AuAlAsS4 in Imma | ML-DFT (r2SCAN) | estimated band gap 0.00 eV
Mo(110)/CaSnO3(001) (orthorhombic perovskite structure) stack | ML-r²SCAN+rVV10 with HSE06 band edges | E_c − E_F at the interface 0.17 eV